amorphous Si0.75Ti0.16La0.09O1.081N0.582 / ML-r²SCAN (remark: a learned potential made the glass) / estimated Eg (with band tails): 2.1 eV
amorphous Si0.9Sc0.1O1.058N0.595 / ML-HSE06 (remark: a learned potential made the glass) / estimated Eg (with band tails): 4.3 eV
amorphous Ge11Sb35Te54 / ML-r²SCAN+D3 (remark: a learned potential made the glass) / estimated electronic gap not counting tail states: 1.0 eV
amorphous Ge8As9Te83 / ML-HSE06 (remark: a learned potential made the glass) / estimated electronic gap not counting tail states: 1.2 eV
amorphous (La2O3)0.242(SiO2)0.472(SrO)0.286 / ML-r²SCAN (remark: a learned potential made the glass) / estimated Eg (with band tails): 4.3 eV
amorphous Ge19Si39Sb42 / ML-HSE06 (remark: a learned potential made the glass) / estimated electronic gap not counting tail states: 1.5 eV
amorphous Ga25Se75 (at.%) / ML-HSE06 (remark: a learned potential made the glass) / estimated electronic gap not counting tail states: 1.9 eV
amorphous Bi9Ge13Te78 / ML-r²SCAN+D3 (remark: a learned potential made the glass) / estimated electronic gap not counting tail states: 0.9 eV
amorphous Ga12Ge46Se42 / ML-HSE06 (remark: a learned potential made the glass) / estimated electronic gap not counting tail states: 1.7 eV
amorphous Si12Ga13Se56Te19 / ML-r²SCAN+D3 (remark: a learned potential made the glass) / estimated electronic gap not counting tail states: 1.4 eV
amorphous Sb22Te45Se21S12 / ML-HSE06 (remark: a learned potential made the glass) / estimated electronic gap not counting tail states: 1.3 eV
amorphous (Al2O3)0.469(Ga2O3)0.168(La2O3)0.133(MgO)0.23 / ML-r²SCAN (remark: a learned potential made the glass) / estimated Eg (with band tails): 3.9 eV
amorphous Ge0.69Y0.26Al0.05O1.274N0.381 / ML-r²SCAN (remark: a learned potential made the glass) / estimated Eg (with band tails): 3.1 eV
amorphous Ge46Ga11Si3S40 / ML-r²SCAN+D3 (remark: a learned potential made the glass) / estimated electronic gap not counting tail states: 1.5 eV
amorphous As30Te59Se11 / ML-HSE06 (remark: a learned potential made the glass) / estimated electronic gap not counting tail states: 1.4 eV
amorphous Ta0.72Si0.19Ti0.05Mg0.04O1.412N0.605 / ML-r²SCAN (remark: a learned potential made the glass) / estimated Eg (with band tails): 2.5 eV